Neural-network predictions:

With ML-r2SCAN+U, we obtain for VF3·2H2O in #14 a CBM effective mass of 30 mₑ.

Calculations on Cs3BrCl2 in Immm with ML-r2SCAN+rVV10 yield a CBM effective mass of 0.42 mₑ.

Calculations on Sb3SeBr4F3 in #156 with ML-r2SCAN+rVV10 yield a CBM effective mass of 0.58 mₑ.

With ML-r2SCAN, without spin-orbit coupling, over all directions, we obtain for AlZn2PN4 in #31 a CBM effective mass of 0.33 mₑ.

With ML-r²SCAN, we obtain for Be6SiC4 in C2 a CBM effective mass of 0.37 mₑ.

With ML-r²SCAN, we obtain for C12H8O14Sr2 in #2 a CBM effective mass of 6.0 mₑ.

With ML-r²SCAN, we obtain for the barium strontium oxide BaSr15O16 in #229 a CBM effective mass of 0.54 mₑ.

Calculations on SrRhO3 in C2 with ML-r2SCAN+U yield a CBM effective mass of 6.3 mₑ.

With ML-r2SCAN+rVV10, we obtain for VKP2Se6 in #5 a CBM effective mass of 5.1 mₑ.

Calculations on the barium cadmium tin oxide BaCd2Sn3O9 in #5 with ML-r²SCAN yield a CBM effective mass of 0.234 mₑ.

Calculations on caesium pentafluorotellurate(IV) in #62 with ML-r2SCAN+rVV10 yield a CBM effective mass of 1.56 mₑ.

With ML-r2SCAN+rVV10, we obtain for C7H3Cl2NO4 in #2 a CBM effective mass of 6.7 mₑ.

Calculations on Zn3SeS2 in #43 with ML-r2SCAN+rVV10 yield a CBM effective mass of 0.176 mₑ.

With ML-r2SCAN+rVV10, we obtain for the manganese tin telluride MnSn2Te3 in #62 a CBM effective mass of 0.46 mₑ.

With ML-r2SCAN+rVV10, we obtain for NaSrBr2Cl in Cmcm a CBM effective mass of 0.48 mₑ.

With ML-r2SCAN+rVV10, we obtain for the sodium gold uranium selenide NaAuUSe3 in #63 a CBM effective mass of 4.0 mₑ.